These calculated values have been blurred a little, so none is exact

monoclinic HfO₂, Inᵢ diffusion, +3 charge state | approximate r2SCAN | 2D migration barrier in the (1̄ 0 2) plane 2.29 eV
bixbyite Y₂O₃, Kᵢ diffusion, +1 charge state | approximate r2SCAN | migration energy (E_m) for three-dimensional transport 1.61 eV
Ge, Arᵢ diffusion, neutral | approximate HSE06 | migration energy (E_m) for three-dimensional transport 1.61 eV
MgO, Agᵢ diffusion, +1 charge state | approximate r2SCAN | migration energy (E_m) for three-dimensional transport 0.12 eV